# Output of a DFT surrogate (not calculations)

[ML-r2SCAN meta-GGA] Ba4MgV3In6Ag4Ge2 (I-4m2, tetragonal): plasma frequency = 1.98 eV
[ML-r2SCAN meta-GGA] amorphous Ag29Si7S30Se34 (remark: a learned potential made the glass): static dielectric constant = 16.8
[ML-r²SCAN+rVV10 with HSE06 band edges] orthorhombic V2B3(010)/orthorhombic GeSe(100) Schottky contact (remark: this method failed a lab check): electron barrier = 0.23 eV
[ML-r2SCAN meta-GGA] Sr2LaB2AsO9 (Pccn, orthorhombic) (remark: without LO-TO splitting): highest zone-center phonon = 1356 cm⁻¹
[ML-r²SCAN, quasi-harmonic to first order] Ba4Ag2Zn (I4/mmm, tetragonal): mean linear thermal expansion at 300 K by r2SCAN = 20.4 10⁻⁶/K
[ML-r2SCAN meta-GGA] La2O2S (P-3m1, trigonal): static dielectric constant = 16.0
[an ML model of a dielectric-dependent hybrid + spin-orbit coupling] β-In2O3/β-AlInxGa1−xO3 (x = 0.5) heterostructure, pseudomorphic on β-In0.25Ga1.75O3(010) (remark: this method failed a lab check): hole barrier from the first layer into the second = 0.25 eV
[ML-r²SCAN+rVV10] ML SnO/Td-WTe2 interface: unrelaxed work of separation = 0.20 J/m²
[ML-HSE06 hybrid DFT] GeS (P31c, trigonal): formation energy = -0.22 eV per atom
[ML-r²SCAN and r²SCAN+rVV10] Sn2MoO5 (P21/c, monoclinic): static dielectric constant = 18.1
[ML-r²SCAN+rVV10] amorphous Ge65Ti20Zr15 oxynitride with 47% N (remark: a learned potential made the glass): Young's modulus = 114 GPa
[ML-r²SCAN+rVV10] C23H24Cl2CoN5Te2P (P1): formation energy = -0.06 eV per atom
[ML-HSE06 hybrid DFT] LaPr3Ga4Sn4Bi4 (P-1) (remark: 4f levels left out): estimated band gap = 0.00 eV
[ML-HSE06 hybrid DFT] Bi2ScIrO8 (Cmmm): estimated band gap = 0.00 eV
[ML-r²SCAN+rVV10] TiN(001)/PtSi(210) (MnP structure) (remark: this method failed a lab check): work of separation = 1.64 J/m²
[ML-r²SCAN+rVV10 with HSE06 band edges] cubic LiGa(110)/cubic Ag2O(110) Schottky contact, fit 2 (remark: this method failed a lab check): electron barrier = 0.07 eV
[ML-r²SCAN+rVV10] orthorhombic Cr3C(011) on an orthorhombic Y3Ge5(001) substrate, fit 2 (remark: this method failed a lab check): work of separation = 3.69 J/m²
[ML-r²SCAN+rVV10 with HSE06 band edges] rhombohedral PdCoO2(01-12)/tetragonal LaOF(001) Schottky contact (remark: this method failed a lab check): electron barrier = 4.03 eV
[ML-r²SCAN+rVV10] Ba2Na3ScI4O15 (Cc): hole mass = 5.0 m_e
[ML-r2SCAN meta-GGA] Li2Hf2IrPtGaSn (I212121, orthorhombic), (102) surface: surface energy = 1.72 J/m²
[ML-HSE06 hybrid DFT] Ga6H8N10 (P21/c, monoclinic): estimated band gap = 4.07 eV
[ML-r²SCAN+rVV10] Cs5U2S4AtCl8 (Immm): electron effective mass = 18.1 electron masses
[ML-HSE06 + spin-orbit coupling] InxGa1−xP (x = 0.3125)/InxAl1−xP (x = 0.5625) heterostructure, pseudomorphic on GaAs(110) (remark: this method failed a lab check): electron barrier from the first layer into the second = -0.06 eV
[ML-HSE06 + spin-orbit coupling] AlxGa1−xN (x = 0.1875)/InxAl1−xN (x = 0.25) heterostructure, pseudomorphic on AlN(0001) (remark: this method failed a lab check): hole barrier from the first layer into the second = -0.01 eV
[ML-r²SCAN with HSE06 band edges] CdZn2S3 (Imm2, orthorhombic), zinc-site sodium (Na_Zn), at the chemical potential limit most favorable to the defect (remark: further charges may be stable): formation energy with Fermi level in mid gap = 0.53 eV
[ML-r²SCAN and r²SCAN+rVV10] Li2PaSe3 (Immm, orthorhombic): static dielectric constant = 19.9
[ML-r2SCAN meta-GGA] NaMgZn2InS5 (P21/m, monoclinic): hole mass = 1.24 m_e
[ML-r²SCAN and r²SCAN+rVV10] YSe2 (C2/m): electronic permittivity = 7.50
[ML-r²SCAN+rVV10 with HSE06 band edges] rhombohedral GeSb2Te4(0001) deposited on cubic GaP(110), fit 2: valence offset (film less substrate) = 0.65 eV
[ML-r²SCAN+rVV10] Al(001) on TaN-ended Ta2N(11−21) (ε-Fe2N structure) (remark: this method failed a lab check): work of separation = 3.13 J/m²
[ML-r2SCAN meta-GGA] CdZnTe2(110)–PdSi interface: interface energy = 0.70 J/m²
[ML-HSE06 hybrid DFT] LaAg4F7 (P1): estimated band gap = 2.52 eV